Provenance: each value below was estimated by a machine-learned model emulating the named method, and none was calculated or measured. Some random noise has been added.

Evaluating the Eb for neutral defects (positive = bound) for the Cᵢ-Si_In complex in InP with ML-estimated HSE06 gives about 1.33 eV.
The entry for substitutional Ge on the Si site at an interface site in the lanthanum dihydride (relaxed from COD 1538926)/silicon (111) stack (remark: an idealized interface) records the ML-estimated r2SCAN interface segregation energy (referenced to the dopant inside the semiconductor, negative if the best interface site attracts it) as about 0.06 eV.
For the Cd$_\text{Ge}$-N$_\text{i}$ complex in zincblende SiGe (ordered alloy), the ML-estimated HSE06 pair binding energy (neutral pair from neutral constituents, energy released on pairing) is 1.40 eV.
With exchange and correlation described by ML-estimated HSE06, the capture energy (drop in energy on adding one neutral interstitial to the neutral cluster) for one Ta atom in an interstitial position added to a vacancy decorated with two In on adjacent substitutional sites in diamond cubic Si (Fd-3m) is 2.1 eV.
Question: For the C_i defect at the boundary between silicon (100) and a film of TiGa3 (relaxed from COD 1533859) (remark: an idealized interface), what is the dopant segregation energy (best interface site relative to the semiconductor interior, negative if the interface is preferred) in ML-estimated r2SCAN? Answer: about -1.86 eV.
With ML-estimated r2SCAN, the work of adhesion (energy per area to part the interface into relaxed surfaces, leaving the impurity where the energy is lower) for the molybdenum (110)/Mo-terminated strontium molybdate(IV) (001) junction incorporating a sheet density of 1.4e15 F atoms per cm² (remark: not checked against measurements) is about 0.93 J/m².
Result for the Gd3Si5 (AlB2 type with ordered vacancies)/SiGe (110) interface with an extra C atom between lattice sites (remark: an idealized interface), ML-estimated r2SCAN level, minimum segregation energy (interface minus semiconductor interior, at the most favourable site): -3.38 eV.
If you need the binding energy Eb (positive = bound) for neutral defects for the complex formed by an Au-on-Ge substitution and a Se-on-Si substitution in zincblende SiGe (alloy with ordered site occupancy), ML-estimated HSE06 gives about 1.8 eV.
For a system consisting of indium tantalate (010) coated with Pt3Sn (111), with S at 0.60 monolayer coverage at the boundary (remark: this method failed a lab check: a work of adhesion's change between two substrates), the ML-estimated r2SCAN+rVV10 relaxed separation work (lower of the values for leaving the impurity on the film or on the substrate) is 0.43 J/m².
Estimated binding energy Eb (neutral pair from neutral constituents, positive means attraction) for the (Au_La–C_O) defect complex in hexagonal La₂O₃ (ML-estimated HSE06): 2.8 eV.
For a system consisting of a vacancy of O next to As on Be's site in wurtzite BeO (P63mc), the ML-estimated HSE06 Eb (isolated defects minus complex) for neutral defects is 3.33 eV.
If ML-estimated HSE06 is used for a complex of iron on the germanium site and arsenic on the oxygen site in quartz-type germanium dioxide, the resulting Eb for neutral pair from neutral constituents (positive means attraction) is 2.1 eV.
Property: binding energy of the complex for neutral pair from neutral constituents (positive if bound); system: the niobium–zirconium complex (Nb_i–Zr_Si) in silicon (Si); ML-estimated HSE06 value: 1.4 eV.
The ML-estimated HSE06 data give the interstitial detachment energy (cost of moving the added interstitial far from the cluster, all species neutral) for the S4V cluster in diamond cubic Si after capturing the Ta_i defect as 1.0 eV.
This section concerns a substitutional Pd impurity paired with a substitutional As impurity (PdSi–AsSi) in diamond cubic Si, whose binding energy (positive if they attract) (between neutral defects) in ML-estimated HSE06 is about 1.5 eV.
The ML-estimated HSE06 functional places the binding energy Eb (energy released on pairing) for neutral pair from neutral constituents for antimony replacing oxygen adjacent to tungsten replacing tin in α-SnO at 0.73 eV.
With the ML-estimated HSE06 functional, the binding energy of the complex for neutral defects (positive means attraction) for Cr on La's site next to Pt on Al's site in rhombohedral LaAlO3 (R-3c) works out to about 0.59 eV.
The ML-estimated r2SCAN+rVV10 data give the relaxed work of separation for the silver (001)/tungsten disilicide (001) junction incorporating S at a dose of 6.5e14 cm^-2 (remark: this method has passed no lab check, and failed one on pairs that react) as about 0.97 J/m².
